{"compound": "LaSb3F12", "space_group": "R-3c", "method": "ML-r2SCAN shifted to the HSE06 gap", "Abbe number (νd)": 40.9}
{"compound": "AlLa3F12", "space_group": "No. 146", "method": "ML-r2SCAN shifted to the HSE06 gap", "Abbe number (νd)": 97}
{"compound": "Ti2Tl2O7", "space_group": "No. 4", "method": "ML-r2SCAN shifted to the HSE06 gap", "Abbe number (νd)": 12.2}
{"compound": "Ni5Cd4Cr2Sb2O20", "space_group": "No. 74", "method": "ML-r2SCAN+U shifted to the HSE06 gap", "Abbe number (νd)": 9.4}
{"compound": "PbAl2Cl8", "space_group": "C2/c", "method": "ML-r2SCAN+rVV10 shifted to the HSE06 gap", "Abbe number (νd)": 33.4}
{"compound": "AlSeBr", "space_group": "No. 29", "method": "ML-r2SCAN+rVV10 shifted to the HSE06 gap", "Abbe number (νd)": 23.4}
{"compound": "Na2Rb4I5Cl", "space_group": "No. 107", "method": "ML-r2SCAN shifted to the HSE06 gap with spin–orbit coupling", "Abbe number (νd)": 26.5}
{"compound": "C3H6I2Cu2N6", "space_group": "No. 11", "method": "ML-r2SCAN+rVV10 shifted to the HSE06 gap", "Abbe number (νd)": 25.0}
{"compound": "C10H12BrNO3S", "space_group": "P21", "method": "ML-r2SCAN+rVV10 shifted to the HSE06 gap", "Abbe number (νd)": 33.1}
{"compound": "SrLi3HgC2O8", "space_group": "Pm", "method": "ML-r2SCAN shifted to the HSE06 gap", "Abbe number (νd)": 10.4}
{"compound": "Sr2ScCo2GaO7", "space_group": "Ima2", "method": "ML-r2SCAN+U shifted to the HSE06 gap", "Abbe number (νd)": 26.2}
{"compound": "Be2RbNa2H7", "space_group": "No. 113", "method": "ML-r2SCAN shifted to the HSE06 gap", "Abbe number (νd)": 32.8}
{"compound": "BInMoO6", "space_group": "No. 149", "method": "ML-r2SCAN shifted to the HSE06 gap", "Abbe number (νd)": 13.7}
{"compound": "C6H9ClN2O2", "space_group": "C2/c", "method": "ML-r2SCAN+rVV10 shifted to the HSE06 gap", "Abbe number (νd)": 25.8}
{"compound": "Sn2Rb6O3Br4", "space_group": "No. 164", "method": "ML-r2SCAN+rVV10 shifted to the HSE06 gap", "Abbe number (νd)": 16.1}
{"compound": "MgTl3Cs3Br8", "space_group": "No. 166", "method": "ML-r2SCAN+rVV10 shifted to the HSE06 gap", "Abbe number (νd)": 23.3}